Machine-learning estimates, not calculations

- Ta(110)/Sr2Ge(010): surrogate r2SCAN+rVV10 (remark: this method failed a lab check: work of separation) ideal work of separation 2.16 J/m2
- Os(10-10)/SnO2(110): surrogate r2SCAN+rVV10 (remark: this method failed a lab check: work of separation) ideal work of separation 1.84 J/m2
- Pd3Sn(110)/Li3NbO4(110): surrogate r2SCAN+rVV10 (remark: this method failed a lab check: work of separation) ideal work of separation 0.99 J/m2
- P63/mmc Zn(0001) on R3m NiS(02-21): surrogate r2SCAN+rVV10 ideal work of separation 1.24 J/m2
- LiGa(110)/NiSb2(101): surrogate r2SCAN+rVV10 ideal work of separation 1.25 J/m2
- Tl(0001) in contact with CaMoO4(001) (scheelite structure): surrogate r2SCAN+rVV10 (remark: this method failed a lab check: a work of adhesion's change between two substrates) ideal work of separation 0.4 J/m2
- Fm-3m Co2MnGa(110) on I-43d Sc4C3(110): surrogate r2SCAN+rVV10 (remark: this method failed a lab check: work of separation) ideal work of separation 2.94 J/m2
- SrMoO4(001)/MgAs4(101): surrogate r2SCAN+rVV10 ideal work of separation 0.68 J/m2
- Ti(0001)/CaNb2O4(010): surrogate r2SCAN+rVV10 (remark: this method failed a lab check: work of separation) ideal work of separation 1.28 J/m2
- P63/mmc Mg(10-10) on Pm-3m VRh3(100): surrogate r2SCAN+rVV10 ideal work of separation 3.45 J/m2
- Pm-3m SrTl(110) on Cmcm Al2TiO5(010): surrogate r2SCAN+rVV10 (remark: this method failed a lab check: work of separation) ideal work of separation 1.13 J/m2
- Gd2BiO2(001)/Mo3B2(100): surrogate r2SCAN+rVV10 ideal work of separation 3.22 J/m2